ML-r²SCAN predicts that Mo2As3(100) (C2/m, No. 12) has a r²SCAN adsorption energy of O of 0.53 eV.